Surrogate-model predictions

Crystal & Space group & System & Method & Remark & Result \\
\hline
Hf1 O4 Si1 & I4₁/amd & C–Na complex (C_O–Na_Si) & ML-hybrid DFT (HSE06) & - & complex binding energy ((C_O–Na_Si)⁰ formed from C_O²⁺ + Na_Si²⁻, energy cost of separating the pair) 5.46 eV \\
4H-SiC & P63mc & Ag on C's site next to P on Si's site & ML-hybrid DFT (HSE06) & shallow levels aren't counted & (-/2-) thermodynamic transition level above the valence band edge 2.28 eV \\
monoclinic HfO₂ & - & Nb–Se complex (Nb_Hf–Se_O) & estimated hybrid DFT (HSE06) & - & complex binding energy (neutral pair from neutral constituents, energy cost of separating the pair) 0.41 eV \\
diamond cubic Si & Fd-3m & vacancy of Si next to interstitial Na & estimated hybrid DFT (HSE06) & - & complex binding energy (Fermi energy at the conduction band edge, energy cost of separating the pair) 1.46 eV \\
cubic InP & F4̄3m & Be–F complex (Be_In–F_P) & ML-estimated hybrid DFT (HSE06) & shallow levels aren't counted & (+/-) thermodynamic transition level below the conduction band edge 0.1 eV \\
Ga2O3 & C2/m & In migration by the interstitial mechanism, β-phase, charge +1 & ML-DFT (r2SCAN) & - & migration barrier 0.84 eV \\
ordered Hf₀.₅Zr₀.₅O₂ & Pc & As–vacancy complex (As_Hf–V_O), atomically ordered alloy & ML-hybrid DFT (HSE06) & - & complex binding energy (neutral pair from neutral constituents, energy cost of separating the pair) 2.15 eV \\
wurtzite GaN & P63mc & vacancy of Ga next to interstitial O & ML-predicted hybrid DFT (HSE06) & shallow levels aren't counted & (-/2-) thermodynamic transition level above the valence band edge 2.36 eV \\
β-Si₃N₄ & - & interstitial Sn (Snᵢ) diffusion, q = +4 & ML-DFT (r2SCAN) & - & migration barrier 0.49 eV \\
MgO & Fm-3m & Sn migration by the interstitial mechanism, rock-salt, charge 0 & ML-predicted DFT (r2SCAN) & - & migration barrier 0.87 eV \\
monoclinic ZrO₂ & - & interstitial Sn (Snᵢ) diffusion, q = +2 & ML-predicted DFT (r2SCAN) & - & migration barrier 2.4 eV \\
α-Al2O3 & R-3c & Zr on Al's site next to interstitial Cr & estimated hybrid DFT (HSE06) & - & complex binding energy ((Zr_Al–Crᵢ)⁻ formed from Zr_Al⁻ + Crᵢ⁰, energy cost of separating the pair) 1.71 eV \\
orthorhombic Si₂N₂O & - & interstitial Mn (Mnᵢ) diffusion, q = +1 & estimated DFT (r2SCAN) & - & migration barrier 0.37 eV \\
zinc-blende GaAs & F4̄3m & Ba–Y complex (Ba_Ga–Y_Ga) & estimated hybrid DFT (HSE06) & shallow levels aren't counted & (0/-) thermodynamic transition level below the conduction band edge 0.98 eV \\
C & Fd3̄m & Cl–O complex (Cl_C–O_C) & surrogate hybrid DFT (HSE06) & - & complex binding energy ((Cl_C–O_C)⁻ formed from Cl_C⁰ + O_C⁻, energy cost of separating the pair) 6.42 eV \\
ordered zinc-blende Si₀.₅Ge₀.₅ & - & interstitial Au (Auᵢ) diffusion, q = 0 & estimated DFT (r2SCAN) & - & migration barrier 0.45 eV \\
wurtzite ZnO & - & interstitial Cu (Cuᵢ) diffusion, q = +2 & ML-hybrid DFT (HSE06) & - & migration barrier 0.58 eV \\
zinc-blende ZnTe & - & interstitial Zr (Zrᵢ) diffusion, q = +2 & ML-predicted hybrid DFT (HSE06) & - & migration barrier 1.59 eV \\
rutile SnO₂ & - & interstitial Br (Brᵢ) diffusion, q = -1 & ML-estimated DFT (r2SCAN) & - & migration barrier 0.42 eV \\
cuprite Cu₂O & - & interstitial Al (Alᵢ) diffusion, q = +3 & ML-DFT (r2SCAN) & - & migration barrier 0.74 eV \\
quartz (SiO₂) & P3₂21 & Nb–vacancy complex (Nb_Si–V_O) & ML-estimated hybrid DFT (HSE06) & shallow levels aren't counted & (+/0) thermodynamic transition level above the valence band edge 4.33 eV \\
zinc-blende CdTe & - & interstitial Cu (Cuᵢ) diffusion, q = +2 & ML-hybrid DFT (HSE06) & - & migration barrier 0.43 eV \\
zinc-blende ZnS & - & N–Si complex (N_S–Si_S) & ML-hybrid DFT (HSE06) & shallow levels aren't counted & (2-/3-) thermodynamic transition level above the valence band edge 2.53 eV \\
diamond-cubic Ge & Fd3̄m & Zn–Zn complex (Zn_Ge–Zn_Ge) & surrogate hybrid DFT (HSE06) & - & complex binding energy ((Zn_Ge–Zn_Ge)²⁻ formed from Zn_Ge²⁻ + Zn_Ge²⁻ + 2 h⁺, energy cost of separating the pair) -0.26 eV \\